Machine-learning estimates, not calculations

According to ML-predicted r²SCAN+rVV10, NaCl-type InTe(100) on tetragonal BaAu2O4(101) (remark: this method failed a lab check: work of separation) has an interfacial work of separation of 0.9 J m-2. According to ML-predicted r²SCAN+rVV10, cubic ThO2(110) on cubic BAs(110) has an interfacial work of separation of 0.6 J m-2. At the ML-predicted r²SCAN+rVV10 level, P4/mmm CoPt(100) on R-3c Ni3C(01-12) shows an interfacial work of separation of 3.8 J m-2. According to ML-predicted r²SCAN+rVV10, I41md NbAs(101) on R-3m Ti8C5(0001) has an interfacial work of separation of 4.1 J m-2. At the ML-predicted r²SCAN+rVV10 level, face-centered cubic Pt(100) on cubic La2O3(110) (remark: this method failed a lab check: work of separation) shows an interfacial work of separation of 1.4 J m-2. According to ML-predicted r²SCAN+rVV10, CsCl-type VTc(110) on CuAu-type NbIr(100) has an interfacial work of separation of 5.2 J m-2. At the ML-predicted r²SCAN+rVV10 level, Pnma Sr3SiO(100) on P-4m2 InGaP2(100) [zincblende (110)] shows an interfacial work of separation of 1.1 J m-2. At the ML-predicted r²SCAN+rVV10 level, cubic Nb3Sn(111) on L12 VRh3(100) shows an interfacial work of separation of 4.5 J m-2. According to ML-predicted r²SCAN+rVV10, Pnma SnSe(100) on Fm-3m BaF2(110) has an interfacial work of separation of 0.3 J m-2. At the ML-predicted r²SCAN+rVV10 level, rhombohedral PtTe(0001) on orthorhombic YF3(101) (remark: this method failed a lab check: work of separation) shows an interfacial work of separation of 0.3 J m-2. At the ML-predicted r²SCAN+rVV10 level, γ-Ni(111) on monoclinic PbTi3O7(001) (remark: this method failed a lab check: work of separation) shows an interfacial work of separation of 1.6 J m-2. At the ML-predicted r²SCAN+rVV10 level, monoclinic NbTe2(10-1) on tetragonal AgInSe2(110) (remark: this method failed a lab check: work of separation) shows an interfacial work of separation of 0.2 J m-2. According to ML-predicted r²SCAN+rVV10, orthorhombic MoP2(010) on rhombohedral KNdTe2(0001) (remark: this method failed a lab check: work of separation) has an interfacial work of separation of 0.4 J m-2. According to ML-predicted r²SCAN+rVV10, hexagonal ScB2(11-20) on hexagonal BaAg5(11-21) has an interfacial work of separation of 2.2 J m-2. According to ML-predicted r²SCAN+rVV10, P4/mmm BaNb4O6(001) on R-3m Pt2Te3(0001) has an interfacial work of separation of 0.7 J m-2. According to ML-predicted r²SCAN+rVV10, hexagonal Ta5N6(10-10) on fcc Cu(100) has an interfacial work of separation of 3.6 J m-2. At the ML-predicted r²SCAN+rVV10 level, tetragonal CaMoO4(101) on cubic LiBr(100) shows an interfacial work of separation of 0.4 J m-2. According to ML-predicted r²SCAN+rVV10, P63/m Ti3Se4(10-10) on P-3m1 HfTe2(0001) has an interfacial work of separation of 0.8 J m-2. According to ML-predicted r²SCAN+rVV10, face-centered cubic Pt(111) on cubic V3Sn(100) has an interfacial work of separation of 5 J m-2. According to ML-predicted r²SCAN+rVV10, P63/mcm Hf5Ge3(10-10) on Pnma FeB(210) has an interfacial work of separation of 3.8 J m-2. At the ML-predicted r²SCAN+rVV10 level, hexagonal TaB2(10-11) on 3C-Ag(111) shows an interfacial work of separation of 2 J m-2. According to ML-predicted r²SCAN+rVV10, tetragonal TiAl(110) on cubic CdS(100) (remark: this method failed a lab check: work of separation) has an interfacial work of separation of 2 J m-2. According to ML-predicted r²SCAN+rVV10, Pm-3m TiIr3(110) on Fm-3m Co(100) has an interfacial work of separation of 4.3 J m-2. According to ML-predicted r²SCAN+rVV10, Fddd TiSi2(010) on Pm-3m MgAg(100) has an interfacial work of separation of 2 J m-2.